# Learned estimates of DFT results for known or invented materials (not simulated directly)

ML-r2SCAN predicts that HfPu₂N₄ [Fd3̄m] has a net magnetization of 1.096 μB per atom.